These calculated values have been blurred a little, so none is exact

Within approximate HSE06, the O vacancy directly beside the W-on-Hf substitution in HfZrO4 (space group Pc) (an ordered alloy) is found to have a thermodynamic +3/+2 level above the valence band of 3.31 eV. Within approximate HSE06, the F_O-La_Hf pair in HfSiO4 (space group I41/amd) (remark: the host may rearrange around F_O–La_Hf(-2)) is found to have a transition level above valence band (0/-2) of 6.18 eV. The Mg_Si-H_i complex in α-quartz SiO2 (space group P3221) was studied in approximate HSE06 (remark: the host may rearrange around Mg_Si–H_i(+2); the host may rearrange around Mg_Si–H_i(+1)), where its thermodynamic +2/+1 level above the valence band equals 0.22 eV. A complex of P at a Si site and a C_i interstitial in 4H-SiC was studied in approximate HSE06, where its location of ε(+3/+2) above the valence band edge equals -0.58 eV. Within approximate HSE06, magnesium at a gallium site in β-Ga2O3 is found to have a transition level above valence band (+1/0) of 0.34 eV. Within approximate HSE06, a silicon atom occupying a boron site beside a Si_B substitution in hexagonal BN (remark: Si_B–Si_B(-2) has rearranged away from the named sites) is found to have a thermodynamic charge transition level (0/-2) from the valence band of 4.71 eV. A vacancy on the Al site in θ-Al2O3 (space group C2/m) was studied in approximate HSE06 (remark: v_Al(-3) may not be converged), where its transition level above valence band (-2/-3) equals 1.96 eV. Mg substituting for Ge in α-quartz GeO2 (space group P3121) was studied in approximate HSE06 (remark: the host may rearrange around Mg_Ge(0)), where its 0/-1 level, VBM-referenced equals 2.5 eV. O substituting for C paired with Sn at a C site in diamond was studied in approximate HSE06, where its (0/-1) level measured from the valence band maximum equals 3.13 eV. The N_O-Y_Hf complex in HfO2 (space group Pca21) was studied in approximate HSE06, where its E(+2/+1) − E_VBM equals 1.51 eV. Within approximate HSE06, a complex of gallium replacing a tin atom and substitutional antimony on the tin sublattice in rutile SnO2 (space group P42/mnm) is found to have a transition level above valence band (+1/0) of 0.2 eV. Ga on the Al sublattice with Zr substituting for Al as its nearest neighbour in wurtzite AlN was studied in approximate HSE06, where its transition level above valence band (+1/0) equals 4.84 eV. Substitutional C on the O site and Mo at a site normally held by In on neighbouring sites in c-In2O3 was studied in approximate HSE06 (remark: a level of C_O–Mo_In may be missing; at or just beyond a band edge in HSE06), where its transition level above valence band (+1/0) equals 2.8 eV. Within approximate HSE06, one Hf atom in place of a host Si atom and substitutional Mg on the Si site on neighbouring sites in beta-Si3N4 (remark: the host may rearrange around Hf_Si–Mg_Si(+1)) is found to have a location of ε(+1/0) above the valence band edge of -0.24 eV. A zinc atom occupying a silicon site beside germanium on the silicon site in diamond cubic Si (space group Fd-3m) was studied in approximate HSE06, where its transition level above valence band (+1/0) equals -0.48 eV. Na in place of one Ca atom paired with interstitial H in cubic CaF2 was studied in approximate HSE06, where its transition level above valence band (0/-2) equals 6.64 eV. Within approximate HSE06, one Al atom in place of a host Si atom next to C substituting for N in Si2N2O (space group Cmc21) is found to have a 0/-1 thermodynamic level (from VBM) of 1.75 eV. N substituting for O immediately neighbouring the Hf-on-La substitution in hexagonal La2O3 was studied in approximate HSE06 (remark: a level of Hf_La–N_O(-1) may be missing), where its transition level above valence band (0/-1) equals 5.45 eV. Within approximate HSE06, C on the S site paired with N replacing a S atom in 2H-WS2 (space group P63/mmc) (remark: C_S–N_S(-2) has its parts in two layers; C_S–N_S(-3) has its parts in two layers; at or just beyond a band edge in HSE06) is found to have a thermodynamic -2/-3 level above the valence band of 1.67 eV. Within approximate HSE06, a complex of a F interstitial and interstitial H in crystalline InGaZnO4, with Ga and Zn ordered in rows (remark: F_i–H_i(+2) is lower with its parts further apart; the host may rearrange around F_i–H_i(+2)) is found to have a +2/+1 level, VBM-referenced of 0.6 eV. Within approximate HSE06, Be substituting for Ga next to a Ga vacancy in hexagonal GaN (remark: Be_Ga–v_Ga can rearrange into a lower defect) is found to have a transition level above valence band (-2/-3) of 2.24 eV. Substitutional Y on the Zr sublattice in baddeleyite (ZrO2) was studied in approximate HSE06 (remark: the host may rearrange around Y_Zr(+1)), where its thermodynamic charge transition level (+1/0) from the valence band equals -0.16 eV. Within approximate HSE06, the Hf_Al-V_Al complex in rhombohedral LaAlO3 (remark: the host may rearrange around Hf_Al–v_Al(+1)) is found to have a E(+1/-2) − E_VBM of 0.78 eV. Within approximate HSE06, a V_Zn vacancy in wurtzite ZnO (space group P63mc) is found to have a 0/-1 level, VBM-referenced of 1.08 eV.